Crystal	Symmetry	System	Theory	Remark	Result
Th7C8	Fm-3m	(100)-oriented surface	ML-r²SCAN	-	γ_surf 0.91 J m-2
Mg2Sc3ZrON5	Pm	-	ML-r²SCAN	-	electron effective mass m* 0.51 mₑ
Fe0.39Ba0.27P0.34 metallic glass	-	-	ML-r²SCAN	a learned potential made the glass	mass density ρm 5.04 g/cc
amorphous Hf69Al21Ta10	-	-	ML-r²SCAN	a learned potential made the glass; the modulus is about 15% above a fully relaxed glass's	Young modulus 109 GPa
GaOF	Fddd	-	ML-GW (G₀W₀@r2SCAN)	-	predicted Eg 6.03 eV
Be3CuSe4	I-42m	(102)-oriented surface	an ML model of the study of adsorption in HSE06 (starting from r2SCAN's structures)	-	hydrogen adsorption energy calculated with the HSE06 hybrid functional -0.34 eV
amorphous SiO2/HfO2 with a mixed-oxide dipole layer (50% Y, 50% U)	-	-	ML-r²SCAN	a learned potential made the glass; this method failed a lab check; the HfO2 is largely crystalline	shift in threshold voltage -0.207 V
Sn2Pd4Sr	I4/mcm	-	ML-r²SCAN	-	shear modulus of elasticity 27.5 GPa
amorphous Ta22As6S37Te35	-	-	ML-r2SCAN with HSE06's shift	a learned potential made the glass; this method failed a lab check	predicted Eg (Tauc) 1.21 eV
a-Ge0.31Si0.12Te0.33Se0.24	-	-	ML-r²SCAN	a learned potential made the glass	static dielectric constant 16.5
monolayer α-In2Se3 (octahedral In down) on VTe2	-	-	ML-r2SCAN+rVV10 with HSE06 band edges	this method failed a lab check	ΦBn -0.16 eV
Pt(111) on Si-terminated Mo5Si3(110)	-	-	ML-r2SCAN+rVV10	this method failed a lab check	interface separation energy 4.17 J m-2
I4/mcm Zr2Si(001) on Fm-3m SrO(100)	-	-	ML-r2SCAN+rVV10	this method failed a lab check	work of separation per unit area 1.21 J m-2
ScIrH6	R-3m	-	ML-r²SCAN	-	predicted Eg 1.35 eV
Fe0.54Sc0.25Al0.08B0.13 metallic glass	-	-	ML-r²SCAN	a learned potential made the glass; the modulus is about 15% above a fully relaxed glass's	Young modulus 106 GPa
ordered SnTe0.5Se0.5	Pmc2_1	(111)-oriented surface, from the bulk band edges	ML-r2SCAN+rVV10	-	ionization energy 4.57 eV